Estimated by a model fitted to DFT

compound  space group  system  method  remark  result
diamond-cubic germanium  -  (As_Ge–O_Ge) defect complex  ML-predicted hybrid DFT (HSE06)  shallow levels aren't counted  (+/−) thermodynamic transition level above the valence band edge 0.49 eV
zinc-blende SiGe  F-43m  Ag on Ge's site next to interstitial Be, an ordered alloy  ML-hybrid DFT (HSE06)  -  binding energy (> 0 is attractive) for Ag_Ge⁻ + Beᵢ⁰ -> (Ag_Ge–Beᵢ)⁻ 1.1 eV
rutile titania  -  Ni interstitial migration, +4 charge state  ML-predicted DFT (r2SCAN)  -  migration barrier 1.26 eV
α-SnO  P4/nmm  C on Sn's site next to K on Sn's site  estimated hybrid DFT (HSE06)  shallow levels aren't counted  (+/−) thermodynamic transition level above the valence band edge 0.45 eV
3C-silicon carbide  F4̄3m  (Mg_C–Nᵢ) defect complex  surrogate hybrid DFT (HSE06)  shallow levels aren't counted  (2+/+) thermodynamic transition level below the conduction band edge 1.66 eV
cubic yttria  -  (Al_Y–W_Y) defect complex  ML-estimated hybrid DFT (HSE06)  shallow levels aren't counted  (0/−) thermodynamic transition level above the valence band edge 4.99 eV
alpha-Al2O3  R-3c  C on O's site next to Fe on Al's site  estimated hybrid DFT (HSE06)  -  binding energy (> 0 is attractive) for C_O²⁺ + Fe_Al⁰ -> (C_O–Fe_Al)²⁺ 1.67 eV
HfO₂ (hafnia)  Pca2₁  (La_Hf–S_O) defect complex  ML-estimated hybrid DFT (HSE06)  -  binding energy (> 0 is attractive) for Fermi level at the host's own trapped hole's level 0.39 eV
tetragonal rutile stannic oxide  -  (As_O–Nᵢ) defect complex  surrogate hybrid DFT (HSE06)  -  binding energy (> 0 is attractive) for As_O⁵⁺ + Nᵢ⁺ -> (As_O–Nᵢ)⁶⁺ -0.29 eV
monoclinic zirconium dioxide  -  I interstitial migration, +1 charge state  ML-estimated DFT (r2SCAN)  -  migration barrier 1.82 eV
rhombohedral lithium tantalate  -  Ag interstitial migration, neutral  estimated hybrid DFT (HSE06)  -  migration barrier 1.29 eV
diamond cubic silicon  Fd3̄m  (Coᵢ–Mnᵢ) defect complex  ML-predicted hybrid DFT (HSE06)  -  binding energy (> 0 is attractive) for neutral pair from neutral constituents 0.75 eV